Estimated by a model fitted to DFT

We ran ML-estimated r2SCAN+rVV10 on LaH2 (111) (Fm-3m)/YPt3 (100) (Pm-3m) and found that its work of interfacial separation is 3.46 J/m².
We ran ML-estimated r2SCAN+rVV10 on Ti6O (0001) (P-31c)/In (110) (I4/mmm) and found that its work of interfacial separation is 2.73 J/m².
When Fm-3m HgF2(110) on P31c Si3N4(10-10) is calculated with ML-estimated r2SCAN+rVV10, the work of interfacial separation is 2.7 J/m².
When Ge (110) (Fd-3m)/HfO2 (110) (Pca2_1) is calculated with ML-estimated r2SCAN+rVV10, the work of interfacial separation is 1.09 J/m².
We ran ML-estimated r2SCAN+rVV10 on I4/mmm WSi2(001) on P6/mmm HfB2(10-11) and found that its work of interfacial separation is 3.44 J/m².
When BaAg2 (011) (Imma)/Co (10-10) (P6_3/mmc) is calculated with ML-estimated r2SCAN+rVV10, the work of interfacial separation is 1.97 J/m².
We ran ML-estimated r2SCAN+rVV10 on Nd2O3 (0001) (P-3m1)/ZnS (111)B (F-43m) and found that its work of interfacial separation is 0.73 J/m².
When Ni3Ge (111) (Pm-3m)/LuRh2 (111) (Fd-3m) is calculated with ML-estimated r2SCAN+rVV10, the work of interfacial separation is 4.12 J/m².
We ran ML-estimated r2SCAN+rVV10 on WC (10-10) (P-6m2)/Ba2MgWO6 (100) (Fm-3m) (remark: this method failed a lab check: work of separation) and found that its work of interfacial separation is 1.29 J/m².
When R-3m Ba2NF(10-14) on Fm-3m NaCl(110) is calculated with ML-estimated r2SCAN+rVV10, the work of interfacial separation is 0.51 J/m².
When RuO2 (100) (P4_2/mnm)/CdF2 (111) (Fm-3m) is calculated with ML-estimated r2SCAN+rVV10 (remark: this method failed a lab check: work of separation), the work of interfacial separation is 0.95 J/m².
When LuS (100) (Fm-3m)/Pb (100) (Fm-3m) is calculated with ML-estimated r2SCAN+rVV10, the work of interfacial separation is 0.94 J/m².
We ran ML-estimated r2SCAN+rVV10 on ZnSe2 (110) (Pa-3)/LiI (100) (Fm-3m) and found that its work of interfacial separation is 0.26 J/m².
When In(101) on KBr(001) (rock salt structure) is calculated with ML-estimated r2SCAN+rVV10 (remark: this method failed a lab check: a work of adhesion's change between two substrates), the work of separation (WoS) is 0.26 J/m².
When Cmcm ScGe2(010) on R3c BiAlO3(11-20) is calculated with ML-estimated r2SCAN+rVV10 (remark: this method failed a lab check: work of separation), the work of interfacial separation is 2.48 J/m².
We ran ML-estimated r2SCAN+rVV10 on CaCl2 (010) (Pnnm)/AgGaS2 (101) (I-42d) and found that its work of interfacial separation is 0.62 J/m².
When Zn(0001) on B-ended MgB2(10−14) (aluminium diboride structure) is calculated with ML-estimated r2SCAN+rVV10 (remark: this method has passed no lab check, and failed one on pairs that react), the work of separation (WoS) is 1.42 J/m².
We ran ML-estimated r2SCAN+rVV10 on LuPd (110) (Pm-3m)/Pt (110) (Fm-3m) and found that its work of interfacial separation is 4.76 J/m².
When ZrH2 (112) (I4/mmm)/AlF3 (01-12) (R-3c) is calculated with ML-estimated r2SCAN+rVV10 (remark: this method failed a lab check: work of separation), the work of interfacial separation is 0.96 J/m².
When R-3m HgIn(10-14) on P4/nmm AcOCl(001) is calculated with ML-estimated r2SCAN+rVV10 (remark: this method failed a lab check: work of separation), the work of interfacial separation is 0.31 J/m².
We ran ML-estimated r2SCAN+rVV10 on Pm-3m YAg(100) on Fm-3m SnTe(100) (remark: this method failed a lab check: work of separation) and found that its work of interfacial separation is 2.17 J/m².
When BiOF (001) (P4/nmm)/LaCuO2 (01-12) (R-3m) is calculated with ML-estimated r2SCAN+rVV10, the work of interfacial separation is 0.78 J/m².
When YSi (010) (Cmcm)/Nb4O5 (201) (P4_2/nmc) is calculated with ML-estimated r2SCAN+rVV10, the work of interfacial separation is 1.73 J/m².
When Tb (10-11) (P6_3/mmc)/Ta2C (0001) (P-3m1) is calculated with ML-estimated r2SCAN+rVV10, the work of interfacial separation is 3.21 J/m².
We ran ML-estimated r2SCAN+rVV10 on bismite-structured Bi2O3 (010) with a Ru (0001) overlayer (remark: this method failed a lab check: a work of adhesion's change between two substrates) and found that its work of separation (WoS) is 1.17 J/m².
We ran ML-estimated r2SCAN+rVV10 on Fm-3m Ir(100) on Fm-3m HoTe(100) and found that its work of interfacial separation is 3.24 J/m².
When LuPd (100) (Pm-3m)/V3S (110) (I-42m) is calculated with ML-estimated r2SCAN+rVV10, the work of interfacial separation is 2.86 J/m².
When YbIn (110) (Pm-3m)/AlN (11-20) (P6_3mc) is calculated with ML-estimated r2SCAN+rVV10 (remark: this method failed a lab check: work of separation), the work of interfacial separation is 1.44 J/m².
When P-4m2 Si3Ge(112) [diamond structure (110)] on Cmc21 ZrGeTe4(010) is calculated with ML-estimated r2SCAN+rVV10, the work of interfacial separation is 0.78 J/m².
When Pm-3m Ca3SnO(110) on Fm-3m SrF2(110) is calculated with ML-estimated r2SCAN+rVV10, the work of interfacial separation is 1.05 J/m².
We ran ML-estimated r2SCAN+rVV10 on In (101) (I4/mmm)/SrHg (100) (Pm-3m) and found that its work of interfacial separation is 1.47 J/m².
When LaB6 (111) (Pm-3m)/Au (100) (Fm-3m) is calculated with ML-estimated r2SCAN+rVV10, the work of interfacial separation is 1.88 J/m².